Machine-learning estimates, not calculations

anti-ThCr2Si2-type Gd2BiO2(101)/face-centered cubic palladium(110) | estimated r²SCAN+rVV10 | work of separation 2.5 J/m²